Every entry in this file is a machine-learned estimate of what the listed functional would return, not a calculated or measured result. Some random noise has been added.

If surrogate r²SCAN is used for substitutional Sn on the Si site placed at the MnSi-on-SiGe(100) interface (remark: an idealized interface), the resulting segregation energy (best interface site versus semiconductor bulk, negative values favour pile-up) is -0.2 eV.
This section concerns Al-terminated AlB2(0001) covered first with 5.5 atoms/nm² of B and then with Cd(0001) (remark: not checked against measurements), whose relaxed film-substrate work of separation in surrogate r²SCAN is 0.4 J m-2.
With surrogate HSE, the pairing energy (positive if bound) for neutral pair from neutral constituents for C on Ge's site next to Ru on Ge's site in diamond-cubic Ge (Fd-3m) is 0.48 eV.
The segregation energy (best interface site versus semiconductor bulk, negative values favour pile-up) that surrogate r²SCAN assigns to the RuO2/Si(100) interface with substitutional P on the Si site (remark: an idealized interface) is -1.5 eV.
